Note: every value here is a machine-learned estimate of the named method's result; none was calculated or measured. Some random noise has been added.

For the interface between Pt(111) and rutile-type GeO₂(101) containing 11.9 atoms of Al per square nanometre (remark: not checked against measurements), ML-predicted r2SCAN gives the relaxed film-substrate work of separation as about 3.16 J/m^2.
Evaluating the work of separation for In(101) on MgB₂(101̄1) with 11.9 atoms/nm² of S trapped beneath the film (remark: not checked against measurements) with ML-predicted r2SCAN gives 1.44 J/m^2.
Going by ML-predicted r²SCAN+rVV10, the relaxed work of separation (cost per unit area of detaching the film, with the impurity on the more favourable face) for Bi(0001) bonded to RuB₂(110) with 7.6 atoms/nm² of N in between (remark: this method has passed no lab check, and failed one on pairs that react) should be 0.70 J/m^2.
We report the ML-predicted r2SCAN relaxed adhesion energy (work per area to split the interface, minimized over which surface keeps the impurity) for NbN(110) coated with W(110), with H at a coverage of 0.83 ML at the boundary (remark: not checked against measurements) as 2.3 J/m^2.
For reference, the ML-predicted r²SCAN+rVV10 work of separation (relaxed separated slabs minus the joined interface, per unit area, with the impurity on its preferred side) for an overlayer of Pd(111) on Mo₂C(101) with S at 0.71 monolayer coverage at the buried interface (remark: this method has passed no lab check, and failed one on pairs that react) is 2.0 J/m^2.
Note on the Ti(0001)/ScN(001) stack with 1.30 ML of H between the layers (remark: not checked against measurements): work of separation after relaxation with ML-predicted r2SCAN is about 2.4 J/m^2.
Note on the Cu(111)/Sc-terminated ScB₂(0001) interface after the addition of 0.14 ML of C (remark: this method has passed no lab check, and failed one on pairs that react): separation energy per unit area (after relaxation, impurity kept on the side that minimizes the energy) with ML-predicted r²SCAN+rVV10 is 3.6 J/m^2.
Estimated film-substrate work of separation (including relaxation, with the impurity remaining on the surface where it is more stable) for Be(0001) on YB₂(101̄1) with H at 10.1 atoms per nm² trapped beneath the film (remark: this method has passed no lab check, and failed one on pairs that react) (ML-predicted r²SCAN+rVV10): about 0.8 J/m^2.
The separation energy per unit area (after relaxation, impurity kept on the side that minimizes the energy) for the CuPd(110)-on-WO₃(010) interface carrying 2/3 ML of C (remark: this method failed a lab check: a work of adhesion's change between two substrates), according to ML-predicted r²SCAN+rVV10, is 0.97 J/m^2.
For the Cr(110)/TiSi-terminated Ti₅Si₃(101̄1) boundary decorated with 3.3 atoms of Cl per square nanometre (remark: this method has passed no lab check, and failed one on pairs that react), the work of adhesion (energy per area to part the interface into relaxed surfaces, leaving the impurity where the energy is lower) expected from ML-predicted r²SCAN+rVV10 is 2.13 J/m^2.
The ML-predicted r2SCAN number for the work of separation of the Re(0001)/NbN(001) junction incorporating 7.2 atoms of Cl per square nanometre (remark: not checked against measurements) is 0.3 J/m^2.
We report the ML-predicted r²SCAN+rVV10 relaxed work of adhesion for a film of Cd(0001) on tetragonal zirconia-type ZrO₂(101) with F at a coverage of 0.92 ML at the interface (remark: this method failed a lab check: a work of adhesion's change between two substrates) as 1.14 J/m^2.
[ML-predicted r²SCAN+rVV10] The relaxed work of adhesion for V-terminated V₃Si(111) coated with Zn(0001), with B at a dose of 6.6e14 cm^-2 at the boundary (remark: this method has passed no lab check, and failed one on pairs that react) is 2.74 J/m^2.
ML-predicted r²SCAN+rVV10 film-substrate work of separation (including relaxation, with the impurity remaining on the surface where it is more stable) for Co(0001) bonded to TiC(110) with 8.5e14 Cl atoms per square centimetre in between (remark: this method has passed no lab check, and failed one on pairs that react): 0.9 J/m^2.
For a system consisting of the Pt(111)/corundum-type Al₂O₃(0001) boundary decorated with Cl at 10.2 atoms per nm² (remark: not checked against measurements), the ML-predicted r2SCAN relaxed separation work is 0.4 J/m^2.
Note that the ML-predicted r²SCAN+rVV10 relaxed separation work for Ta(110) deposited over 3.1e14 B atoms per square centimetre on CaF₂(111) (remark: this method failed a lab check: a work of adhesion's change between two substrates) is 0.8 J/m^2.
